Estimates from a network trained on simulations for real and hypothetical materials:

[ML-r2SCAN+rVV10] Fm-3m NaI(100) on P63mc CdSe(10-10) (remark: this method failed a lab check): ideal work of separation = 0.29 J/m2
[ML-r2SCAN+rVV10] In6S7(100) with a Ti3O(0001) overlayer (remark: this method failed a lab check): ideal work of separation = 3.33 J/m2
[ML-r2SCAN+rVV10] RbCaF3(100) with a hexagonal BN(0001) overlayer (remark: this method failed a lab check): ideal work of separation = 0.31 J/m2
[ML-r2SCAN+rVV10] SrSb2O6(10-11) with a W2C(010) overlayer (remark: this method failed a lab check): ideal work of separation = 3.03 J/m2
[ML-r2SCAN+rVV10] Si(111) with a PbSe(100) overlayer (remark: this method failed a lab check): ideal work of separation = 1.46 J/m2
[ML-r2SCAN+rVV10] P42/mnm RuO2(100) on I-4 ZnGa2S4(100) (remark: this method failed a lab check): ideal work of separation = 0.81 J/m2
[ML-r2SCAN+rVV10] CuInS2(110) with a ZnPdF6(01-12) overlayer (remark: this method failed a lab check): ideal work of separation = 0.81 J/m2
[ML-r2SCAN+rVV10] SrZnO2(101) with a Ba2HfS4(001) overlayer (remark: this method failed a lab check): ideal work of separation = 0.89 J/m2
[ML-r2SCAN+rVV10] FeSi-type RhSn(100) with a LaCd(110) overlayer (remark: this method failed a lab check): ideal work of separation = 2.37 J/m2
[ML-r2SCAN+rVV10] Cu2CdSiTe4(103) with a TiO2(110) (P42/mnm) overlayer (remark: this method failed a lab check): ideal work of separation = 0.52 J/m2
[ML-r2SCAN+rVV10] Si2N2O(100) with a NbC(100) overlayer (remark: this method failed a lab check): ideal work of separation = 2.06 J/m2
[ML-r2SCAN+rVV10] InAs(110) with an AsS2(100) overlayer (remark: this method failed a lab check): ideal work of separation = 0.39 J/m2